Surrogate-model predictions

At the ML-HSE06 hybrid DFT level, the complex formed by an oxygen self-interstitial and a substitutional fluorine impurity at the oxygen site in α-quartz SiO$_2$ shows an E$_b$ (F$_\text{O}$ (q = +1) + O$_\text{i}$ (q = -1) ⇌ (F$_\text{O}$–O$_\text{i}$) (q = 0), energy released on pairing) of 3.35 eV. According to ML-estimated HSE06 hybrid DFT, the complex formed by a vacancy on the gallium sublattice and a substitutional molybdenum impurity at the gallium site in beta-Ga$_2$O$_3$ has an E$_b$ (Mo$_\text{Ga}$ (q = +2) + V$_\text{Ga}$ (q = 0) ⇌ (Mo$_\text{Ga}$–V$_\text{Ga}$) (q = +2), energy released on pairing) of 1.69 eV. According to ML-HSE06 hybrid DFT, Ge on Ga's site next to a vacancy of As in zinc-blende GaAs (space group F-43m) has an E$_b$ (Ge$_\text{Ga}$ (q = +1) + V$_\text{As}$ (q = -1) ⇌ (Ge$_\text{Ga}$–V$_\text{As}$) (q = 0), energy released on pairing) of 0.74 eV. At the ML-estimated HSE06 hybrid DFT level, the complex formed by a substitutional zinc impurity at the gallium site and a substitutional tellurium impurity at the arsenic site in CuAu-I ordered InGaAs$_2$ (ordered alloy) shows an E$_b$ (Te$_\text{As}$ (q = +1) + Zn$_\text{Ga}$ (q = -1) ⇌ (Te$_\text{As}$–Zn$_\text{Ga}$) (q = 0), energy released on pairing) of 0.44 eV. According to ML-HSE06 hybrid DFT, the complex formed by a substitutional zirconium impurity at the beryllium site and a substitutional nitrogen impurity at the oxygen site in alpha-BeO has an E$_b$ (neutral defects, energy released on pairing) of 5.05 eV. According to ML-predicted HSE06 hybrid DFT, the complex formed by a fluorine interstitial and a substitutional carbon impurity at the indium site in InP has an E$_b$ (neutral defects, energy released on pairing) of 1.9 eV. At the ML-predicted HSE06 hybrid DFT level, the complex formed by a cobalt interstitial and a substitutional gallium impurity at the silicon site in 4H-SiC (space group P6$_3$mc, #186) shows an E$_b$ (Fermi energy at mid-gap, energy released on pairing) of 0.75 eV. At the surrogate HSE06 hybrid DFT level, the complex formed by a cobalt interstitial and antisite oxygen on the hafnium sublattice in HfZrO$_4$ (space group Pc, #7) (ordered alloy) shows an E$_b$ (neutral defects, energy released on pairing) of 3.27 eV. According to estimated HSE06 hybrid DFT, the complex formed by a substitutional tungsten impurity at the gallium site and a substitutional scandium impurity at the gallium site in GaN has an E$_b$ (Fermi energy at the conduction band edge, energy released on pairing) of 0.19 eV. According to ML-predicted HSE06 hybrid DFT, Be on Al's site next to interstitial Cl in theta-Al2O3 (space group C2/m) has an E$_b$ (Be$_\text{Al}$ (q = -1) + Cl$_\text{i}$ (q = 0) ⇌ (Be$_\text{Al}$–Cl$_\text{i}$) (q = -1), energy released on pairing) of 0.76 eV. According to ML-predicted HSE06 hybrid DFT, the complex formed by a vanadium interstitial and a substitutional platinum atom in Si has an E$_b$ (neutral defects, energy released on pairing) of 1.6 eV. At the surrogate HSE06 hybrid DFT level, the complex formed by a carbon interstitial and a substitutional gallium impurity at the zirconium site in monoclinic ZrO$_2$ (space group P2$_1$/c, #14) shows an E$_b$ (neutral defects, energy released on pairing) of 3.67 eV. At the ML-estimated HSE06 hybrid DFT level, the complex formed by a substitutional nitrogen impurity at the oxygen site and a substitutional molybdenum impurity at the silicon site in HfSiO$_4$ (space group I4$_1$/amd, #141) shows an E$_b$ (Mo$_\text{Si}$ (q = +2) + N$_\text{O}$ (q = +5) ⇌ (Mo$_\text{Si}$–N$_\text{O}$) (q = +7), energy released on pairing) of -2.68 eV. At the estimated HSE06 hybrid DFT level, the complex formed by a substitutional silver impurity at the tungsten site and a substitutional silver impurity at the tungsten site in 2H-WS$_2$ (space group P6$_3$/mmc, #194) shows an E$_b$ (Ag$_\text{W}$ (q = -1) + Ag$_\text{W}$ (q = 0) ⇌ (Ag$_\text{W}$–Ag$_\text{W}$) (q = -1), energy released on pairing) of 1.02 eV. According to ML-HSE06 hybrid DFT, the complex formed by a hydrogen interstitial and a substitutional lithium impurity at the scandium site in C-type Sc$_2$O$_3$ has an E$_b$ (Fermi energy at mid-gap, energy released on pairing) of 1.23 eV. At the ML-estimated HSE06 hybrid DFT level, the complex formed by a substitutional yttrium impurity at the zinc site and a substitutional tantalum impurity at the zinc site in ZnSe shows an E$_b$ (Fermi energy at the valence band edge, energy released on pairing) of -0.21 eV. According to surrogate HSE06 hybrid DFT, the complex formed by a substitutional tantalum impurity at the gallium site and a substitutional magnesium impurity at the gallium site in GaP has an E$_b$ (Fermi energy at the conduction band edge, energy released on pairing) of 0.07 eV. According to ML-estimated HSE06 hybrid DFT, the complex formed by a chlorine interstitial and a substitutional beryllium impurity at the zirconium site in zircon-type ZrSiO$_4$ has an E$_b$ (neutral defects, energy released on pairing) of 4.92 eV. According to ML-predicted HSE06 hybrid DFT, the complex formed by a substitutional tungsten impurity at the aluminum site and a substitutional tantalum impurity at the aluminum site in AlN has an E$_b$ (neutral defects, energy released on pairing) of 1.26 eV. At the ML-predicted HSE06 hybrid DFT level, the complex formed by a substitutional rhenium impurity at the hafnium site and a substitutional lanthanum impurity at the hafnium site in HfO$_2$ (space group Pca2$_1$, #29) shows an E$_b$ (Fermi level at the host's own trapped hole's level, energy released on pairing) of -0.08 eV. According to ML-estimated HSE06 hybrid DFT, the complex formed by a fluorine interstitial and a substitutional cadmium impurity at the lanthanum site in hexagonal La$_2$O$_3$ has an E$_b$ (neutral defects, energy released on pairing) of 0.75 eV. At the ML-HSE06 hybrid DFT level, the complex formed by antisite oxygen on the nitrogen sublattice and a substitutional lanthanum impurity at the silicon site in Si$_2$N$_2$O (space group Cmc2$_1$, #36) shows an E$_b$ (neutral defects, energy released on pairing) of 5.56 eV. According to estimated HSE06 hybrid DFT, the complex formed by a gallium self-interstitial and antisite gallium on the indium sublattice in InGaZnO$_4$ (space group P2/m, #10) (ordered alloy) has an E$_b$ (Ga$_\text{In}$ (q = 0) + Ga$_\text{i}$ (q = +3) ⇌ (Ga$_\text{In}$–Ga$_\text{i}$) (q = +3), energy released on pairing) of 0.68 eV. At the surrogate HSE06 hybrid DFT level, the complex formed by a vanadium interstitial and a substitutional phosphorus impurity at the magnesium site in MgO shows an E$_b$ (P$_\text{Mg}$ (q = -1) + vanadium$_\text{i}$ (q = +1) ⇌ (P$_\text{Mg}$–vanadium$_\text{i}$) (q = 0), energy released on pairing) of 3.18 eV.